Surrogate-model predictions

1. zinc blende InP (space group F-43m, #216), complex formed by a H interstitial defect and Ga incorporated on the P sublattice: surrogate hybrid DFT (HSE06) binding energy for (Ga_P–H_i)^{0} from Ga_P^{-} + H_i^{+} (energy released on pairing) 1.06 eV
2. diamond-cubic Ge (space group Fd-3m), P on Ge's site next to Se on Ge's site: ML-hybrid DFT (HSE06) binding energy for (P_Ge–Se_Ge)^{2+} from P_Ge^{+} + Se_Ge^{2+} + e⁻ (energy released on pairing) -0.08 eV
3. wurtzite ZnO (space group P63mc, #186), complex formed by a Cl interstitial defect and a vacant Zn site: ML-predicted hybrid DFT (HSE06) (remark: shallow levels aren't counted) acceptor ionization energy (0/-) 0.88 eV
4. 2H-WS2 (space group P63/mmc), interstitial Fe next to interstitial Mn: surrogate hybrid DFT (HSE06) binding energy for E_F at midgap (energy released on pairing) 0.03 eV